{"formula": "triclinic C₁₂H₁₀Eu₂O₁₆(11̄0)", "sg": "P1̄, no. 2", "case": "from the bulk band edges", "xc": "ML-r2SCAN+rVV10", "valence band maximum below the vacuum level [eV]": 6.86}
{"formula": "NaVO2F2", "sg": "P21", "case": "Mg on Na's site", "xc": "ML-DFT-HSE06", "remark": "further charges may be stable", "charge-state transition level (+1/0) referenced to the VBM [eV]": 2.58}
{"formula": "tetragonal Hf₂Pt₂GaSb", "sg": "I4̄2d, no. 122", "xc": "ML-DFT-HSE06", "electronic contribution to the dielectric constant": 14.7}
{"formula": "GaAs2", "sg": "P43212", "case": "temperature: 300", "xc": "ML-DFT-r2SCAN", "κ_L (avg., isotopically pure, 300 K, r2SCAN-BTE) [W m-1 K-1]": 11.6}
{"formula": "trigonal SrZn₂N₂(011̄1)", "sg": "P3̄m1, no. 164", "xc": "ML-DFT-r2SCAN", "valence band maximum below the vacuum level [eV]": 2.97}
{"formula": "amorphous La71Ta18Nb6Al5 oxide", "xc": "ML-DFT-r2SCAN", "remark": "a learned potential made the glass", "static relative permittivity": 23.9}
{"formula": "cubic CuI(110)/CaO₂(001) stack", "xc": "ML-r2SCAN+rVV10", "remark": "this method failed a lab check", "work of separation per unit area [J m⁻²]": 0.19}
{"formula": "trigonal KYHf₂Te₂O₁₂", "sg": "P3̄, no. 147", "case": "F-on-O substitution", "xc": "ML-r2SCAN with HSE06 band edges", "remark": "further charges may be stable", "charge-state transition level (+1/0) referenced to the VBM [eV]": 3.41}
{"formula": "monolayer SnS on Pt3Sn(111)", "xc": "ML-r2SCAN+rVV10", "work of adhesion W_adh for rigid separation [J m⁻²]": 1.67}
{"formula": "tetragonal HfVRhAl(100)", "sg": "P4, no. 75", "xc": "ML-r2SCAN+rVV10", "valence band maximum below the vacuum level [eV]": 4.14}
{"formula": "PbTiO₃/AgNbO₃ on a (001) NaNbO₃ substrate", "xc": "an ML model of a dielectric-dependent hybrid+SOC", "remark": "this method failed a lab check", "VBO (PbTiO₃ − AgNbO₃) [eV]": 0.25}
{"formula": "rhombohedral CaCrTi(PO₄)₃", "sg": "R3c, no. 161", "xc": "ML-r2SCAN+U", "predicted band-gap energy [eV]": 2.55}